Values estimated by a neural network for known or invented materials:

compound	symmetry	system	method	remark	result
tribarium tungstate	No. 225	-	ML-r2SCAN meta-GGA	-	E_form -2.85 eV/atom
interface between a-Tb0.6Zr0.4O1.03N0.44 and 4H-SiC	-	-	ML-r²SCAN with hybrid band edges	a learned potential made the glass; this method failed a lab check; 4f levels left out	Ec(insulator) - Ec(semiconductor) -0.19 eV
MgHgS2O8	No. 12	-	ML-HSE06 hybrid DFT	-	predicted electronic band gap 4.49 eV
Sr2BN2F	No. 62	beryllium incorporated on the boron sublattice (Be_B)	ML-r²SCAN with HSE06 band edges	further charges may be stable	trap level Et − Ev (0/-) 1.01 eV
Pa-3 PdAs2(111) on R-3c LaAlO3(11-20)	-	-	ML-r²SCAN+rVV10 with HSE06 band edges	this method failed a lab check	electron injection barrier 1.74 eV
Si–Ta–O–N glass (23.5 at.% Si, 11.6 at.% Ta, 42.8 at.% O and 22.1 at.% N)	-	-	ML-HSE06 hybrid DFT	a learned potential made the glass	predicted band gap including tail states 3.29 eV
SnPtO4	No. 26	-	ML-PBE0	-	predicted electronic band gap 3.69 eV
Si0.5Ge0.5/Si0.125Ge0.84375Sn0.03125 heterojunction, coherently strained to (001)-oriented Si0.375Ge0.625	-	-	ML-HSE06+SOC	this method failed a lab check	Ev(first layer) - Ev(second layer) -0.43 eV
ThGeS4	No. 88	germanium self-interstitial (Ge_i)	ML-r²SCAN+rVV10 with HSE06 band edges	further charges may be stable	trap level Et − Ev (+/0) 1.61 eV
Al–Ti–O glass (32.6 at.% Al, 6.2 at.% Ti and 61.2 at.% O)	-	-	ML-r2SCAN meta-GGA	a learned potential made the glass	static dielectric constant 10.8
PbSn0.5Ti0.5O3/Sr0.5Ca0.5Sn0.25Ti0.75O3 on SrTiO3(001)	-	-	an ML model of a dielectric-dependent hybrid+SOC	this method failed a lab check	Ev(first layer) - Ev(second layer) 1.01 eV
AlCaRbF6	No. 74	-	ML-r2SCAN meta-GGA	-	predicted electronic band gap 7.59 eV
Ti(0001) on a ZnV2O6(10-1) substrate	-	-	ML-r²SCAN+rVV10 with HSE06 band edges	this method failed a lab check	electron injection barrier 0.44 eV
SnMn6Ti2O12	No. 62	-	ML-r²SCAN+U+rVV10	-	E_form -2.36 eV/atom
film of RuSi(100) on MgS(100)	-	-	ML-r²SCAN+rVV10 with HSE06 band edges	-	Ev(film) - Ev(substrate) 1.78 eV
CaBi3O13P3	No. 11	neutral oxygen monovacancy (V_O), O-rich	ML-r²SCAN+U	-	ΔEf 3.95 eV